At the ML-r²SCAN+rVV10 with HSE06 band edges level, F-43m CdS(110) on Fd-3m Ge(111), fit 4 shows a band offset VBM(CdS) − VBM(Ge) of -1.90 eV. According to ML-r²SCAN+rVV10 with HSE06 band edges, a trigonal BiPO<sub>4</sub>(0001)/rhombohedral Y<sub>6</sub>WO<sub>12</sub>(11-20) heterostructure has a band offset VBM(BiPO<sub>4</sub>) − VBM(Y<sub>6</sub>WO<sub>12</sub>) of -0.63 eV. At the ML-r²SCAN+rVV10 with HSE06 band edges level, Pnnm FeSe2(101) on P42/mnm GeO2(100) shows a band offset VBM(FeSe<sub>2</sub>) − VBM(GeO<sub>2</sub>) of 3.15 eV. At the ML-r²SCAN+rVV10 with HSE06 band edges level, a cubic K<sub>2</sub>PdCl<sub>6</sub>(110)/rhombohedral InSe(0001) heterostructure shows a band offset VBM(K<sub>2</sub>PdCl<sub>6</sub>) − VBM(InSe) of -2.01 eV. According to ML-r²SCAN+rVV10 with HSE06 band edges, a cubic NdN(100)/rhombohedral LaCuO<sub>2</sub>(01-12) heterostructure (remark: 4f levels left out) has a band offset VBM(NdN) − VBM(LaCuO<sub>2</sub>) of 1.64 eV. At the ML-r²SCAN+rVV10 with HSE06 band edges level, a hexagonal CaIn<sub>2</sub>P<sub>2</sub>(0001)/orthorhombic LaOS(111) heterostructure shows a band offset VBM(CaIn<sub>2</sub>P<sub>2</sub>) − VBM(LaOS) of 0.74 eV. According to ML-r²SCAN+rVV10 with HSE06 band edges, a cubic Ge(100)/HfO<sub>2</sub>(110) (Pca2<sub>1</sub>) heterostructure has a band offset VBM(Ge) − VBM(HfO<sub>2</sub>) of 4.18 eV. According to ML-r²SCAN+rVV10 with HSE06 band edges, Cm B4C(010) on P4mm BaTiO3(100) has a band offset VBM(B<sub>4</sub>C) − VBM(BaTiO<sub>3</sub>) of 1.89 eV. At the ML-r²SCAN+rVV10 with HSE06 band edges level, a hexagonal MoTe<sub>2</sub>(0001)/orthorhombic La<sub>3</sub>TaO<sub>7</sub>(110) heterostructure shows a band offset VBM(MoTe<sub>2</sub>) − VBM(La<sub>3</sub>TaO<sub>7</sub>) of 0.70 eV. According to ML-r²SCAN+rVV10 with HSE06 band edges, a cubic ZnS(110)/monoclinic CaAl<sub>4</sub>O<sub>7</sub>(110) heterostructure has a band offset VBM(ZnS) − VBM(CaAl<sub>4</sub>O<sub>7</sub>) of 1.77 eV. At the ML-r²SCAN+rVV10 with HSE06 band edges level, a cubic NaI(110)/hexagonal BN(0001) heterostructure shows a band offset VBM(NaI) − VBM(BN) of 0.78 eV. At the ML-r²SCAN+rVV10 with HSE06 band edges level, a tetragonal CuGaTe<sub>2</sub>(110)/cubic Si(111) heterostructure shows a band offset VBM(CuGaTe<sub>2</sub>) − VBM(Si) of -0.10 eV. At the ML-r²SCAN+rVV10 with HSE06 band edges level, a tetragonal ZrO<sub>2</sub>(001)/tetragonal Cu<sub>2</sub>ZnSnS<sub>4</sub>(001) heterostructure, fit 2 shows a band offset VBM(ZrO<sub>2</sub>) − VBM(Cu<sub>2</sub>ZnSnS<sub>4</sub>) of -3.54 eV. According to ML-r²SCAN+rVV10 with HSE06 band edges, I4/mmm CaO2(001) on Pbam Ca2SnO4(101) has a band offset VBM(CaO<sub>2</sub>) − VBM(Ca<sub>2</sub>SnO<sub>4</sub>) of 0.26 eV. According to ML-r²SCAN+rVV10 with HSE06 band edges, a cubic Ge(100)/cubic SnTe(100) heterostructure, fit 2 has a band offset VBM(Ge) − VBM(SnTe) of -0.11 eV. At the ML-r²SCAN+rVV10 with HSE06 band edges level, a rhombohedral KLaTe<sub>2</sub>(0001)/Zn<sub>2</sub>AsN<sub>3</sub>(100) (Cmc2<sub>1</sub>) heterostructure shows a band offset VBM(KLaTe<sub>2</sub>) − VBM(Zn<sub>2</sub>AsN<sub>3</sub>) of 1.87 eV. According to ML-r²SCAN+rVV10 with HSE06 band edges, a tetragonal Cu<sub>2</sub>HgSiTe<sub>4</sub>(110)/monoclinic As<sub>2</sub>Te<sub>3</sub>(100) heterostructure has a band offset VBM(Cu<sub>2</sub>HgSiTe<sub>4</sub>) − VBM(As<sub>2</sub>Te<sub>3</sub>) of 0.22 eV. At the ML-r²SCAN+rVV10 with HSE06 band edges level, Pna21 LiB3O5(100) on F-43m InAs(110), fit 3 shows a band offset VBM(LiB<sub>3</sub>O<sub>5</sub>) − VBM(InAs) of -4.67 eV. According to ML-r²SCAN+rVV10 with HSE06 band edges, P21/c La2Si2O7(001) on P63/mmc WS2(0001) has a band offset VBM(La<sub>2</sub>Si<sub>2</sub>O<sub>7</sub>) − VBM(WS<sub>2</sub>) of -1.99 eV. According to ML-r²SCAN+rVV10 with HSE06 band edges, I-42m Ag2ZnSnS4(103) on F-43m AlSb(110) has a band offset VBM(Ag<sub>2</sub>ZnSnS<sub>4</sub>) − VBM(AlSb) of -0.60 eV. According to ML-r²SCAN+rVV10 with HSE06 band edges, an orthorhombic P(010)/cubic BeS(111)B heterostructure has a band offset VBM(P) − VBM(BeS) of 1.13 eV. At the ML-r²SCAN+rVV10 with HSE06 band edges level, I-42d CdGeAs2(110) on P63mc ZnO(11-20) shows a band offset VBM(CdGeAs<sub>2</sub>) − VBM(ZnO) of 2.06 eV. According to ML-r²SCAN+rVV10 with HSE06 band edges, a cubic KMgF<sub>3</sub>(100)/orthorhombic Rb<sub>2</sub>Se<sub>3</sub>(110) heterostructure, fit 2 has a band offset VBM(KMgF<sub>3</sub>) − VBM(Rb<sub>2</sub>Se<sub>3</sub>) of -4.83 eV. At the ML-r²SCAN+rVV10 with HSE06 band edges level, a hexagonal GaS(0001)/hexagonal ZnO(10-10) heterostructure shows a band offset VBM(GaS) − VBM(ZnO) of 0.53 eV. According to ML-r²SCAN+rVV10 with HSE06 band edges, a cubic BAs(110)/tetragonal Ca<sub>4</sub>P<sub>2</sub>O(001) heterostructure has a band offset VBM(BAs) − VBM(Ca<sub>4</sub>P<sub>2</sub>O) of -0.05 eV. At the ML-r²SCAN+rVV10 with HSE06 band edges level, Pnnm OsAs2(010) on Pmc21 InGaN2(100) [wurtzite (11-20)], fit 2 shows a band offset VBM(OsAs<sub>2</sub>) − VBM(InGaN<sub>2</sub>) of 0.62 eV. At the ML-r²SCAN+rVV10 with HSE06 band edges level, a tetragonal InPS<sub>4</sub>(100)/monoclinic BiO<sub>2</sub>(100) heterostructure shows a band offset VBM(InPS<sub>4</sub>) − VBM(BiO<sub>2</sub>) of -0.95 eV. According to ML-r²SCAN+rVV10 with HSE06 band edges, a hexagonal MgMoN<sub>2</sub>(10-10)/hexagonal GaN(10-10) heterostructure has a band offset VBM(MgMoN<sub>2</sub>) − VBM(GaN) of 2.63 eV. At the ML-r²SCAN+rVV10 with HSE06 band edges level, Pm-3m Sr3BiN(110) on P63/mmc MoSe2(0001) shows a band offset VBM(Sr<sub>3</sub>BiN) − VBM(MoSe<sub>2</sub>) of 1.14 eV. According to ML-r²SCAN+rVV10 with HSE06 band edges, a trigonal La<sub>2</sub>O<sub>3</sub>(01-11)/orthorhombic AlGaN<sub>2</sub>(110) [wurtzite (10-10)] heterostructure has a band offset VBM(La<sub>2</sub>O<sub>3</sub>) − VBM(AlGaN<sub>2</sub>) of -0.86 eV. According to ML-r²SCAN+rVV10 with HSE06 band edges, a trigonal CaMg<sub>2</sub>N<sub>2</sub>(0001)/trigonal SiO<sub>2</sub>(10-11) heterostructure, fit 2 has a band offset VBM(CaMg<sub>2</sub>N<sub>2</sub>) − VBM(SiO<sub>2</sub>) of 3.75 eV. At the ML-r²SCAN+rVV10 with HSE06 band edges level, a rhombohedral TlSbTe<sub>2</sub>(10-14)/rhombohedral La<sub>2</sub>GeI<sub>2</sub>(0001) heterostructure shows a band offset VBM(TlSbTe<sub>2</sub>) − VBM(La<sub>2</sub>GeI<sub>2</sub>) of 0.57 eV.